# Approximate values from a learned model for real and hypothetical materials (not simulated directly)

We ran ML-r2SCAN+rVV10 with HSE06 band edges on P6₃/mcm pentatitanium trisilicide (10-10) on Pnma germanium selenide (001) (remark: this method failed a lab check) and found that its E_c − E_F at the interface is 0.8 eV. When P-6m2 NbN(10-10) on Fd-3m ZnAl2S4(110), fit 2 is calculated with ML-r2SCAN+rVV10 with HSE06 band edges (remark: this method failed a lab check), the E_c − E_F at the interface is 1.8 eV. When I4/mmm titanium trialuminide (001) on P2₁/m Bi₂In₄S₉(100) is calculated with ML-r2SCAN+rVV10 with HSE06 band edges (remark: this method failed a lab check), the E_c − E_F at the interface is 0.2 eV. When Fd-3m LaRh₂(110) on Fm-3m sodium hydride (100) is calculated with ML-r2SCAN+rVV10 with HSE06 band edges (remark: this method failed a lab check), the E_c − E_F at the interface is 1.4 eV. We ran ML-r2SCAN+rVV10 with HSE06 band edges on P6/mmm magnesium diboride (10-11) on Pnna GeAsSe(001) (remark: this method failed a lab check) and found that its E_c − E_F at the interface is 1.0 eV. When P42/mnm MoO2(101) on R-3m SnSb2Te4(0001) is calculated with ML-r2SCAN+rVV10 with HSE06 band edges (remark: this method failed a lab check), the E_c − E_F at the interface is -0.3 eV. When Fm-3m lanthanum dihydride (110) on Fm-3m calcium oxide (100) is calculated with ML-r2SCAN+rVV10 with HSE06 band edges (remark: this method failed a lab check), the E_c − E_F at the interface is 1.3 eV. When Fm-3m platinum(111) on Cmce BaB₂Se₆(001) is calculated with ML-r2SCAN+rVV10 with HSE06 band edges (remark: this method failed a lab check), the E_c − E_F at the interface is 1.5 eV.